# Properties predicted by machine learning for materials that may not exist (not calculations)

| compound | symmetry | method | predicted bandgap energy [eV] |
|---|---|---|---|
| monoclinic AgOAsH2 | P21/c | ML-HSE06 | 2.32 |
| cubic Al5La3O12 | Ia-3d | ML-HSE06+D3 | 5.45 |
| tetragonal HgRb2KH5 | I4/mcm | ML-HSE06 | 3.77 |
| monoclinic Rb3SrSi2O8 | C2/m | ML-HSE06 | 2.45 |